# Approximate values from a learned model

According to ML-HSE06, ZnIn2CoAgF9 [P3121] has a normal-incidence reflectance below the band gap of 0.0514.

At the ML-r2SCAN+rVV10 level, Be(0001) on Y2SiO5(−111) (X2 oxyorthosilicate structure) shows an interfacial separation of 1.93 Å.